Estimates from a network trained on simulations for possibly hypothetical materials (not calculations)

With ML-r²SCAN+rVV10 shifted to the HSE06 gap, we obtain for C6H12F6O8S4Ca [C2/c] a birefringence at 589 nm of 0.044.